Estimates, from a fitted model

Each compound, then its ML-estimated volume per atom [Å³ per atom]
NaUGaO5 = 13.66
Th$_3$Si$_2$Bi$_4$Se$_3$O$_{13}$ = 16.38
UH9Se2O3F5 = 11.98
Li$_2$ThP$_2$O$_8$ = 11.94
Li$_2$U$_2$Fe$_{0.06}$Cr$_{2.94}$O$_{23}$ = 16.50
U(FeGe)$_6$ = 13.99
Cs6U2Zn10O13 = 17.60
NpCrSi2B4 = 11.02
NaNpO8Se2 = 14.24
UTlNi [P2$_1$/c] = 20.4